silver indium disulfide [I-42d], H interstitial defect by ML-DFT-HSE06 (remark: further charges may be stable) → transition level above valence band (+1/0) 1.47 eV